A fitted model's guesses for real and hypothetical materials (not first-principles results).

Crystal, Theory, Remark, Ec − EF at the interface [eV]
MgAg/diamond(111) Schottky contact, ML-r²SCAN with HSE06 band edges, this method failed a lab check, 4.2
Hf₂Ga/H-terminated diamond(111) Schottky contact, ML-r²SCAN with HSE06 band edges, this method failed a lab check, 4.8
YRh2 on AlGaAs2(001), ML-r²SCAN with HSE06 band edges, this method failed a lab check, 0.6
RhSi on 3C-SiC(110), ML-r²SCAN with HSE06 band edges, this method failed a lab check, 0.6
PdSn/InGaP₂(110) Schottky contact, ML-r²SCAN with HSE06 band edges, this method failed a lab check, 1.0
Rh3Se8 on InAlP2(001), ML-r²SCAN with HSE06 band edges, this method failed a lab check, 1.2
"La₃Sn₇/Si(001) Schottky contact, with Ga segregated at the interface", ML-r²SCAN with HSE06 band edges, this method failed a lab check, 0.3
NiBi2 on Ga2AsSb(110), ML-r²SCAN with HSE06 band edges, this method failed a lab check, 0.2